Estimates, from a fitted model

For each compound: ML-estimated θ_D [K]; ML-estimated melting temperature [K]; ML-estimated bulk modulus B [GPa]
Mg₀.₇Gd₀.₃, 266 1114 41.2
ordered Al₀.₅In₀.₅PtTi, 283 1687 160
Ni2GeS4, 354 1211 88
MnPt₀.₉₅Ni₀.₀₅Si, 318 1370 147
GeLi₂Lu, 320 1385 59
Cr₆Ni₆Os, 493 1552 214
Ce₃Ge₆Ni₄, 311 1478 107
Al₄LaRuSi₂, 425 1623 105